Estimates, from a fitted model

For each compound: ML-estimated indentation hardness [GPa]; ML-estimated bulk modulus [GPa]; ML-estimated volume per atom [Å³/atom]; ML-estimated heat conductivity [W/(cm K)]
AgGa2Ir3 | 6.1, 212, 14.71, 0.221
BaCuHoS3 [Cmcm, no. 63] | 2.88, 59, 22.9, 0.0135
RbTl | 0.487, 13.4, 40.5, 0.0074
Ta4BaO11 | 8.4, 173, 13.16, 0.0248
HfNi4 | 5.6, 193, 12.45, 0.194
LaRh3V | 3.83, 156, 16.56, 0.0499
Ba2CuSn4Zn3 | 2.47, 52, 24.9, 0.210
Ag3SbSe3 | 1.07, 26.4, 24.0, 0.00258